ML estimates for known or invented materials.

amorphous La49Y30Si21 oxynitride with 29% N by an ML model of a learned potential => density 5.32 g cm⁻³